Calculated results with some random noise added

At the approximate HSE06 level, a vacancy of O next to a vacancy of Si in Si2N2O (Cmc21) (remark: the host may rearrange around v_O–v_Si(+2); a lower state of v_O–v_Si(+2) may be missing; v_Si can rearrange into a lower defect) shows an association energy (> 0 is attractive) for V$_{\mathrm{O}}^{2+}$ + V$_{\mathrm{Si}}^{0}$ -> (V$_{\mathrm{O}}$-V$_{\mathrm{Si}}$)$^{2+}$ of 3.99 eV. According to approximate HSE06, an oxygen divacancy in hexagonal La$_{2}$O$_{3}$ (remark: a level of v_O(-1) may be missing) has an association energy (> 0 is attractive) for V$_{\mathrm{O}}^{-}$ + V$_{\mathrm{O}}^{0}$ -> (V$_{\mathrm{O}}$-V$_{\mathrm{O}}$)$^{-}$ of -0.18 eV.